Estimates, from a fitted model

Columns: ML-estimated tensile modulus [GPa]; ML-estimated volume per atom [Å³]; ML-estimated formation enthalpy [eV atom⁻¹]
Fe4CdSi4H2O16 152, 10.72, -2.23
V2Ti2S3N 207, 13.46, -1.38
AgNiB 157, 11.19, -0.04
AlHf4N3 296, 13.53, -1.54
Ta3.9Ti0.1AlC3 333, 12.67, -0.64
LiBP4O8 40.7, 13.19, -2.16
MnHfO4 268, 10.53, -2.85
TiVNbHfC5N 472, 10.05, -0.81
H4SiC4N (Fm-3m) 24.6, 11.35, -0.05
Sn3NiN 99, 18.07, -0.12
HfTaTiNbV0.2Co0.8C5 409, 10.84, -0.69
Ti2.9P0.1Al1.1C1.8 292, 12.97, -0.84
Ti1.277Cu3.831Ge2.165Al0.727 152, 13.82, -0.31
Gd3Yb5Se12 75, 25.7, -2.01
NiHfSb 159, 17.40, -0.67
Ta0.6Fe0.4 264, 15.09, -0.12